# Properties predicted by machine learning for known or invented materials

Task: estimate the ML-DFT-r2SCAN result for Zr9Ni2P4 (No. 127).
Answer: vibrational free energy F_vib at T = 50 K 36 meV per atom

Q: What does ML-r2SCAN+rVV10 give for Y5BiP4 (No. 166)?
A: The elastic stiffness constant C11 is 147 GPa.

Q: What does ML-r2SCAN+rVV10 give for RbPrS2 (R-3m) (at 300 K)?
A: The four-phonon share of heat-carrying phonon scattering in per cent is 10.

Q: What does ML-DFT-r2SCAN give for GdZr3Cu2As6O25 (No. 2)?
A: The electron polaron effective mass is 6 mₑ.

Q: What does ML-r2SCAN+rVV10 give for ordered Ba0.25Ca0.75Te (No. 194)?
A: The Debye temperature θD is 229 K.

Q: What does ML-DFT-r2SCAN give for Sc2VRh9 (No. 123)?
A: The RMS Fermi velocity is 4.0 ×10⁵ m/s.

Task: estimate the ML-r2SCAN+rVV10 result for Ba2Cu3MgBi4 (No. 115).
Answer: mean imaginary dielectric constant ε₂ due to interband transitions at wavelengths of 800 to 2500 nm 8

Task: estimate the ML-r2SCAN with HSE06 band edges result for interstitial O in Y2Te2O9 (P-1) (in the growth that favours it most) (remark: further charges may be stable).
Answer: E_f(q = 0, EF = E_VBM) 2.9 eV

Q: What does ML-r2SCAN+rVV10 give for a-P-Zr-Nb-La-O (cation ratio P:Zr:Nb:La = 76:10:8:6) (remark: a learned potential made the glass)?
A: The mean nearest-neighbour bond distance is 1.77 Å.

Q: What does ML-DFT-r2SCAN give for ZrCo3Rh4 (No. 139)?
A: The ρ_calc is 10 g/cm³.

Task: estimate the ML-r2SCAN+rVV10 shifted to the HSE06 gap result for Fr4MnTe4Pd (P31m).
Answer: ordinary refractive index at 589 nm 2.4

Task: estimate the ML-DFT-r2SCAN result for Y3S2Sb (No. 139).
Answer: bulk modulus (K) 81 GPa